Calculated results with some random noise added

Task: estimate the approximate HSE06 hybrid DFT result for a Hᵢ-C_P pair in indium monophosphide.
Answer: E_bind for n-type limit, EF = Ec (positive = bound) 1.25 eV

Q: What does approximate HSE06 hybrid DFT give for a V_Si-P_Si pair in zinc-blende Si₀.₅Ge₀.₅ (ordered mixed crystal) (remark: P_Si–v_Si(-3) can rearrange into a lower defect; P_Si–v_Si can rearrange into a lower defect; P_Si(+1) can rearrange into a lower defect)?
A: The E_bind for (P_Si-V_Si)[3-] formed from P_Si[+] + V_Si[3-] + e⁻ (positive = bound) is 0.79 eV.

Task: estimate the approximate HSE06 hybrid DFT result for a N_O-Al_Hf pair in ordered Hf₀.₅Zr₀.₅O₂ (Pc) (ordered mixed crystal).
Answer: E_bind for (Al_Hf-N_O)[2-] formed from Al_Hf[-] + N_O[-] (positive = bound) 0.01 eV

Q: What does approximate HSE06 hybrid DFT give for a Hᵢ-Fᵢ pair in germanium?
A: The E_bind for (Fᵢ-Hᵢ)[0] formed from Fᵢ[-] + Hᵢ[+] (positive = bound) is 1.03 eV.